Surrogate-model predictions (not first-principles results)

Within ML-r²SCAN+rVV10, amorphous Ti55Nb45 oxide (remark: a learned potential made the glass) is found to have a mass per unit volume of 4.21 g/cm^3.